Estimates, from a fitted model

# ML-estimated band gap E_g [eV]; ML-estimated thermal conductivity κ [W/(m K)]; ML-estimated formation enthalpy per atom [eV/atom]; ML-estimated volume per atom [Å³]
Zn₀.₉Mg₀.₁Ni₅O₆ is 3.82 9.4 -1.4 9.3
LiCuPO4 is 3.29 3.80 -2.1 10.3
Ca₄Ga₅.₅₂Au₀.₄₈O₁₂S is 3.67 2.94 -2.5 15.8
CsCl₂.₉₄F₀.₀₆ is 3.27 0.434 -1.2 33
Bi4S4I3Cl is 1.59 0.67 -0.47 29
Ba₀.₉Ca₀.₁SiN₂ is 4.02 4.22 -1.4 14.8
Sr0.05Ba0.95Au2O4 is 1.98 3.42 -1.2 15.0
NaFe0.6Sb0.4S2 is 1.31 1.16 -0.8 23
samarium digermanate is 5.02 2.56 -2.9 13.2
In₁.₇₂Se₂.₉₆As₀.₂₆S₀.₀₄ is 1.60 0.78 -0.55 27
CuTeS₄ is 1.47 1.67 -0.10 23
Bi0.24Sb1.76Te3 is 0.21 1.17 -0.13 32
AlAs₄Na₉ is 1.21 1.28 -0.59 25
YVS₂O₈ is 2.78 2.49 -2.3 12.5
Cs₃Sb₁.₅₂Bi₀.₄₈Cl₉ is 2.82 0.323 -1.6 33
NiPb₂O₂Cl₂ is 2.83 1.21 -1.2 19.5
BaGeAs₂ is 0.85 2.42 -0.68 28
Bi₀.₈₅Sb₀.₁₅I is 0.43 0.479 -0.33 39
Sr₀.₃Ca₀.₇B₂C₂ is 1.11 24.2 -0.40 11.1
Rh₀.₅₆₉₅Ir₀.₁₀₀₅S₂ is 1.29 7.9 -0.50 16.5
Ba3Ta2Zn0.9Be0.1O9 is 4.32 2.33 -3.2 13.6
NaGa0.6Al0.4S2 is 3.69 1.80 -1.3 22
In₀.₆Ga₀.₄As₀.₄P₀.₆ is 1.42 6.6 -0.39 24
diphosphorus trisulfide is 3.11 2.91 -0.25 23